Calculated results with some random noise added

| Compound | Symmetry | System | Theory | Remark | Result |
|---|---|---|---|---|---|
| monoclinic HfZrO<sub>4</sub> | Pc | Ta–Y defect pair (Ta<sub>Hf</sub>–Y<sub>Zr</sub>), an ordered alloy | approximate HSE06 | some electrons of Ta_Hf–Y_Zr(-3) may be the host's own | (-1/-3) charge transition level above the VBM 5.63 eV |
| θ-Al<sub>2</sub>O<sub>3</sub> | - | diffusion of Al-site Be via Al vacancies, charge state -4 | approximate HSE06 | The guest and the vacancy have formal charges of one sign, so they may repel, and be kept together only by the definition | migration barrier along [0 1 0] 2.49 eV |
| ordered zincblende InGaAs<sub>2</sub> | - | interstitial Pt diffusion, charge state +1, unpaired electrons: 1 | approximate r2SCAN | The search reached its limit of time before it had tried every likely hop, so a lower path is likelier than usual | migration energy barrier E<sub>mig</sub> (for transport at least along [1 -1 0]) 0.73 eV |
| wurtzite GaN | - | interstitial Ca diffusion, charge state +2 | approximate r2SCAN | - | (0 0 1) in-plane migration barrier 1.06 eV |
| rutile TiO<sub>2</sub> | P4<sub>2</sub>/mnm | Nb–H defect pair (Nb<sub>Ti</sub>–H<sub>i</sub>) | approximate HSE06 | sensitive to the host's soft mode | binding energy E<sub>b</sub> (Nb<sub>Ti</sub> (q = 0) + H<sub>i</sub> (q = 0) -> (Nb<sub>Ti</sub>-H<sub>i</sub>) (q = 0), energy released on pairing) 0.03 eV |
| baddeleyite-type HfO<sub>2</sub> | - | Si–Ti defect pair (Si<sub>Hf</sub>–Ti<sub>Hf</sub>) | approximate HSE06 | some electrons of Si_Hf–Ti_Hf(-3) may be the host's own; some electrons of Si_Hf(-2) may be the host's own | binding energy E<sub>b</sub> (Si<sub>Hf</sub> (q = -2) + Ti<sub>Hf</sub> (q = -1) -> (Si<sub>Hf</sub>-Ti<sub>Hf</sub>) (q = -3), energy released on pairing) 0.05 eV |
| zinc-blende InP | F-43m | P on In's site next to Se on P's site | approximate HSE06 | - | binding energy E<sub>b</sub> (P<sub>In</sub> (q = +1) + Se<sub>P</sub> (q = +1) -> (P<sub>In</sub>-Se<sub>P</sub>) (q = +2), energy released on pairing) 0.04 eV |
| diamond-cubic Si | - | interstitial N diffusion, charge state -1 | approximate r2SCAN | - | energy barrier for three-dimensional migration 0.77 eV |